Values estimated by a neural network for materials that may not exist

SnZn$_{2}$Mn$_{3}$O$_{8}$ in P1, triclinic by ML-r2SCAN+U → CBM effective mass 1.66 mₑ
Hf3Zr3Ti6V4O32 in P1 by ML-r2SCAN+U → CBM effective mass 8.7 mₑ
BeAl2Sb2Se in Cmc21 by ML-r2SCAN, without spin-orbit coupling, over all directions → CBM effective mass 0.40 mₑ
ZnBVO$_{4}$ in I4$_{1}$22, tetragonal by ML-r2SCAN+U → CBM effective mass 9.3 mₑ
AlGaCu$_{8}$As$_{4}$S$_{9}$ in P-1, triclinic by ML-r2SCAN+rVV10 → CBM effective mass 0.61 mₑ
Pr3Ag3Sb4 in I-43d by ML-r2SCAN+rVV10 → CBM effective mass 0.29 mₑ
RbNa$_{2}$ScCl$_{6}$ in R3, rhombohedral by ML-r2SCAN+rVV10 → CBM effective mass 28 mₑ
La$_{2}$RhRuO$_{8}$ in P-1, triclinic by ML-HSE06 with spin-orbit coupling where it matters, over all directions → CBM effective mass 3.4 mₑ
RaHf(AsO$_{4}$)$_{2}$ in C2/m, monoclinic by ML-r²SCAN → CBM effective mass 0.58 mₑ
Bi$_{2}$Cu$_{2}$HfO$_{4}$Se$_{2}$ in I4/mmm, tetragonal by ML-r²SCAN → CBM effective mass 0.230 mₑ
C$_{13}$H$_{14}$In$_{2}$O$_{6}$S in P-1, triclinic by ML-r2SCAN+rVV10 → CBM effective mass 5.2 mₑ
Rb$_{2}$(OH)I in P2$_{1}$/m, monoclinic by ML-r2SCAN+rVV10 → CBM effective mass 0.37 mₑ